formula & space group & theory & shear modulus [GPa] \\
\hline
ordered Ce2Mn12As3.5P3.5 & P-6 & ML-r²SCAN & 60 \\